Estimates for ideal, clean interfaces

I4mm BaSrTi2O6(100) [perovskite (110)] on F-43m AgI(110) / ML-predicted r²SCAN+rVV10 / work of separation (WoS) 0.62 J/m^2
Fm-3m GeTe(100) on Fd-3m ZnAl2O4(100) / ML-predicted r²SCAN+rVV10 / work of separation (WoS) 1.13 J/m^2